Machine-learning estimates, not calculations

formula	symmetry	system	method	result
Hf0.5Zr0.5O2 in hafnia's polar orthorhombic form, with Hf and Zr in alternate (001) planes	-	B on Zr's site next to In on Hf's site	estimated HSE06	binding energy (positive if they attract) (between neutral defects) 1.14 eV
α-Al2O3	-	complex of Br at an O site and K substituting for Al	surrogate HSE06	binding energy for E_F pinned at the valence band's top 0.9 eV
zinc-blende SiGe	F-43m	one S atom in place of a host Ge atom immediately neighbouring substitutional Se on the Si site, an ordered alloy	surrogate HSE06	binding energy associated with S_Ge(+1) + Se_Si(+1) → S_Ge–Se_Si(+2) 1.49 eV
monoclinic Ga2O3	-	Ge at a site normally held by Ga and substitutional Cu on the Ga site on neighbouring sites	estimated HSE06	binding energy (positive if they attract) (Fermi level at the host's own trapped hole's level) -0.17 eV
silicon	-	Bi atom occupying a Si site paired with Cd replacing a Si atom	ML-predicted HSE06	energy gain upon Bi_Si(+1) + Cd_Si(0) → Bi_Si–Cd_Si(+1) 0.54 eV
diamond	-	interstitial Ni next to interstitial O	ML-HSE06	reaction energy gain for Ni_i(+1) + O_i(0) → Ni_i–O_i(+1) 1.35 eV
β-Si3N4	P63/m	interstitial Li atom paired with a single C atom replacing N at nearest-neighbour distance	ML-predicted HSE06	binding energy (positive if they attract) (between neutral defects) 4.17 eV
wurtzite GaN	-	single Ga interstitial immediately neighbouring the Be interstitial	estimated HSE06	neutral complex dissociation energy 0.7 eV
zinc-blende BN	-	C_B-K_i complex	ML-estimated HSE06	binding energy (positive if they attract) (between neutral defects) 2.72 eV
wurtzite AlN	-	Lu_Al substitution paired with a Sc_Al substitution	surrogate HSE06	binding energy (positive if they attract) (Lu_Al(0) + Sc_Al(0) + e⁻ → Lu_Al–Sc_Al(-1)) 0.13 eV
indium phosphide	-	vanadium interstitial adjacent to Ba replacing In	estimated HSE06	association energy (positive means attraction) for Ba_In¹⁻ + vanadiumᵢ³⁺ -> (Ba_In–vanadiumᵢ)²⁺ 1.27 eV
2H-WS2	-	Ta occupying one W site next to Nb on the W sublattice	ML-estimated HSE06	binding energy with the Fermi level at the valence band's top -0.29 eV